According to ML-r2SCAN meta-GGA, W3V in Cmcm, no. 63 has a plasma frequency of 6.33 eV.
At the ML-r2SCAN meta-GGA level, U2Ru3Si5 in C2/c, no. 15 shows a plasma frequency of 1.17 eV.
According to ML-r2SCAN meta-GGA, Ta2CoAg5Pd12 in P4/mmm has a plasma frequency of 3.31 eV.
According to ML-r2SCAN meta-GGA, Mg2Pd3Zn in P4/mmm, no. 123 has a plasma frequency of 6.68 eV.
At the ML-r²SCAN+rVV10 level, Ba6TiO2 in C2/m, no. 12 shows a plasma frequency of 1.34 eV.
At the ML-r²SCAN+rVV10 level, C22H12Cl4FeO2S16 in P1 shows a plasma frequency of 0.49 eV.
At the ML-r2SCAN meta-GGA level, Sc3Ga2Sn3 in P-62m, no. 189 shows a plasma energy ħω_p (r2SCAN) of 3.97 eV.
According to ML-r2SCAN meta-GGA, Sr6Ca3Ga5Pt in P2 has a plasma frequency of 1.69 eV.
According to ML-r2SCAN meta-GGA, ZnFe3Pd9Au2 in C2/m, no. 12 has a plasma frequency of 4.64 eV.
According to ML-r2SCAN meta-GGA, ScHf3V8 in Cm has a plasma frequency of 1.93 eV.
According to ML-r2SCAN meta-GGA, CeZn2Al2 in I4/mmm has a plasma frequency of 3.62 eV.
According to ML-r2SCAN meta-GGA, Ca2Zn2Si in C2/m has a plasma frequency of 2.91 eV.